Neural-network predictions for known or invented materials

Sb in Cu at 850 K by ML-r2SCAN -> grain-boundary segregation free energy ΔG_seg -0.7 eV